Surrogate-model predictions

| formula | method | remark | work of separation [J/m²] |
|---|---|---|---|
| Pm-3m TiTc(110)/P-3m1 CaI<sub>2</sub>(0001) | estimated r²SCAN+rVV10 | this method failed a lab check: work of separation | 0.29 |